ML-r²SCAN predicts that a (10-13)-oriented surface of Pr-Hg-Pb compound PrHgPb (P6₃/mmc, hexagonal) has an adsorption energy of CO by r2SCAN of -1.08 eV.
ML-RPBE gives a (112)-oriented surface of Rh-Mg compound Rh₃Mg (Cmcm, orthorhombic) an adsorption energy of H by RPBE of -0.59 eV.
ML-RPBE gives a (100)-oriented surface of ruthenium magnesium arsenide Ru₃MgAs₂ (Cmmm, orthorhombic) an adsorption energy of O by RPBE of 0.11 eV.
ML-RPBE predicts that the (111) surface of CaPd6Cu (Fm-3m) has an adsorption energy of N by RPBE of 0.33 eV.
an ML model of the study of adsorption in HSE06+D4 (starting from r2SCAN+rVV10's structures) gives a (3-1-21)-oriented surface of platinum selenide Pt₃Se₈ (R-3, rhombohedral) an adsorption energy of CO by HSE06+D4 of -0.85 eV.
ML-RPBE predicts that a (100)-oriented surface of Gd-Pd-In compound GdPd₂In (Fm-3m, cubic) has an adsorption energy of OH by RPBE of -1.16 eV.
an ML model of the study of adsorption in HSE06 (starting from r2SCAN's structures) gives a (0001)-oriented surface of cesium hafnium hydride Cs₂HfH₆ (P-3m1, trigonal) an adsorption energy of F by HSE06 of 0.95 eV.
ML-r²SCAN gives a (110)-oriented surface of Al₂Cu₂GeTe₃ (C2, monoclinic) an adsorption energy of S by r2SCAN of -0.51 eV.